Machine-learning estimates, not calculations

Formula  Space group  System  Functional  Result
monoclinic ZrO2  P21/c  Nb on Zr's site next to Zn on Zr's site  estimated HSE  E$_b$ (> 0 is attractive) for Nb$_\text{Zr}$ (q = +1) + Zn$_\text{Zr}$ (q = +1) -> (Nb$_\text{Zr}$-Zn$_\text{Zr}$) (q = +2) 0.07 eV
monoclinic hafnium oxide  P2$_1$/c  complex of Hf-site Sr and the Na interstitial  ML-HSE  E$_b$ (> 0 is attractive) for Sr$_\text{Hf}$ (q = 0) + Na$_\text{i}$ (q = +1) -> (Sr$_\text{Hf}$-Na$_\text{i}$) (q = +1) 0.34 eV